Approximate values: calculated results with some random noise added.

Based on approximate hybrid DFT (HSE06), the metastable (3+/2+) thermodynamic transition level below the conduction band edge for the N_O–F_O center in anatase (titanium(IV) oxide) is estimated at about 1.0 eV.
If approximate hybrid DFT (HSE06) is used for the Sc_Mg–Ga_Mg center in magnesium monoxide (Fm-3m), the resulting metastable (2+/+) thermodynamic transition level below the conduction band edge is 1.18 eV.
In this work, the metastable (-/2-) thermodynamic transition level below the conduction band edge for the O_i–C_Al center in alpha-aluminum(III) oxide at the approximate hybrid DFT (HSE06) level is about 1.80 eV.
For the metastable (3+/2+) thermodynamic transition level below the conduction band edge of the Sr_Hf–C_O center in hafnium zirconate (Pc, an ordered alloy) (remark: the host may rearrange around C_O–Sr_Hf(+2)), approximate hybrid DFT (HSE06) yields 3.8 eV.
For the H_i–N_O center in bixbyite yttrium sesquioxide, the metastable (3+/2+) thermodynamic transition level below the conduction band edge at the approximate hybrid DFT (HSE06) level of theory is 3.69 eV.
Method: approximate hybrid DFT (HSE06); property: metastable (0/-) thermodynamic transition level below the conduction band edge; structure: Ge on Y's site next to Si on Y's site in cubic Y2O3 (Ia-3); value: about 0.69 eV.
According to approximate hybrid DFT (HSE06), the metastable (0/-) thermodynamic transition level below the conduction band edge for the V_Ga–Zn_Ga center in beta-gallium sesquioxide (remark: Zn_Ga–v_Ga can rearrange into a lower defect) equals about 1.78 eV.
For the Si_La–Hf_La center in hexagonal lanthanum sesquioxide (remark: the host may rearrange around Hf_La–Si_La(+4)), the approximate hybrid DFT (HSE06) metastable (4+/3+) thermodynamic transition level below the conduction band edge is 4.54 eV.
The entry for Cl on O's site next to interstitial H in monoclinic ZrO2 (P21/c) records the approximate hybrid DFT (HSE06) metastable (3+/2+) thermodynamic transition level below the conduction band edge as about 4.81 eV.
The approximate hybrid DFT (HSE06) metastable (2+/+) thermodynamic transition level below the conduction band edge for the V_As–Te_As center in zinc-blende gallium monoarsenide (remark: Te_As–v_As can rearrange into a lower defect) is 0.70 eV.
The short answer is that the approximate hybrid DFT (HSE06) metastable (-/2-) thermodynamic transition level below the conduction band edge for the Si_B–Si_B center in h-boron nitride (remark: Si_B–Si_B(-2) has rearranged away from the named sites) is about 0.78 eV.
If you need the metastable (3+/2+) thermodynamic transition level below the conduction band edge for Cl on O's site next to interstitial O in monoclinic ZrO2 (P21/c) (remark: Cl_O–O_i(+3) has rearranged away from the named sites), approximate hybrid DFT (HSE06) gives about 3.57 eV.
The approximate hybrid DFT (HSE06) value of the metastable (+/0) thermodynamic transition level below the conduction band edge for the V_O–Ga_Sn center in alpha-tin(II) oxide is about 0.5 eV.
